Task: estimate the ML-HSE06, of the electrons alone, at long wavelengths result for Nb4Ba5O15 [P-3m1, #164].
Answer: birefringence Δn 0.13

Task: estimate the ML-HSE06 result for Sr6Te3Se2S [C2/m, #12].
Answer: birefringence Δn 0.01

Q: What does ML-r²SCAN give for ZnMg5Sr4O13 [R3, #146]?
A: The birefringence Δn is 0.04.

Q: What does ML-HSE06 give for VMgP4O12 [C2/c, #15]?
A: The birefringence Δn is 0.02.

Q: What does ML-HSE06 give for WHfMn2O8 [Imm2, #44]?
A: The birefringence Δn is 0.32.

Task: estimate the ML-HSE06 result for BiOF [R-3m].
Answer: birefringence Δn 0.09

Q: What does ML-HSE06 give for BaSrTiF6 [Aea2]?
A: The birefringence Δn is 0.03.

Q: What does ML-HSE06, of the electrons alone, at long wavelengths give for M'-fergusonite TaHoO4?
A: The birefringence Δn is 0.08.

Q: What does ML-HSE06 give for CaK4C3F7 [Ima2, #46]?
A: The birefringence Δn is 0.07.

Task: estimate the ML-HSE06 result for CdAg2SiO4 [I-4, #82].
Answer: birefringence Δn 0.02

Q: What does ML-r²SCAN+U+rVV10 and HSE06 give for WMn3Cs6Br16 [P-1, #2]?
A: The birefringence Δn is 0.03.

Q: What does ML-r²SCAN and r²SCAN+rVV10 give for CuC3N4H5S [P21/c, #14]?
A: The birefringence Δn is 0.36.

Task: estimate the ML-r²SCAN, of the electrons alone, at long wavelengths result for LiPrF4 [P21/c].
Answer: birefringence Δn 0.04

Task: estimate the ML-HSE06 result for BeCdTeSe [I212121, #24].
Answer: birefringence Δn 0.06

Task: estimate the ML-HSE06 result for CoMgP4O12 [C2/c, #15].
Answer: birefringence Δn 0.02

Task: estimate the ML-HSE06 result for CoScTeO6 [P-31c, #163].
Answer: birefringence Δn 0.19

Q: What does ML-PBE0, of the electrons alone, at long wavelengths give for Ti2Pr2La3KO12 [Pn-3, #201]?
A: The birefringence Δn is 0.01.

Q: What does ML-HSE06 give for ScCsS2 [R-3m, #166]?
A: The birefringence Δn is 0.17.

Task: estimate the ML-r²SCAN result for NaH2AsO4 [Pna21, #33].
Answer: birefringence Δn 0.04

Q: What does ML-r²SCAN and r²SCAN+rVV10 give for ErNaSe2 [R-3m, #166]?
A: The birefringence Δn is 0.29.

Task: estimate the ML-HSE06, of the electrons alone, at long wavelengths result for Cu2AlO6 [P42/mnm, #136].
Answer: birefringence Δn 0.53

Task: estimate the ML-HSE06 result for InOI2 [C2, #5].
Answer: birefringence Δn 0.47

Task: estimate the ML-r²SCAN result for alpha-PrB3O6.
Answer: birefringence Δn 0.09

Q: What does ML-r²SCAN+U+rVV10 and HSE06 give for C4H6CoS6 [P21/c]?
A: The birefringence Δn is 0.38.

Task: estimate the ML-HSE06 result for NiNaCl3 [P63/mmc, #194].
Answer: birefringence Δn 0.08

Task: estimate the ML-HSE06 result for KAlC2O6 [C2/c, #15].
Answer: birefringence Δn 0.15

Q: What does ML-HSE06, on the structure from r²SCAN, of the electrons alone, at long wavelengths give for GdGa3O6 [R-3c]?
A: The birefringence Δn is 0.04.

Task: estimate the ML-HSE06 result for WZrO4 [P4/nbm, #125].
Answer: birefringence Δn 0.05

Q: What does ML-HSE06 give for V8Y7Gd2Na7O33 [C2/m, #12]?
A: The birefringence Δn is 0.10.

Q: What does ML-r²SCAN give for Ba6Y3NbV2Te18 [I4/m]?
A: The birefringence Δn is 0.23.

Q: What does ML-r²SCAN give for Cr2Cu2SiSe6 [Cc, #9]?
A: The birefringence Δn is 0.18.

Q: What does ML-HSE06 give for MgNiP4O12 [C2/c]?
A: The birefringence Δn is 0.02.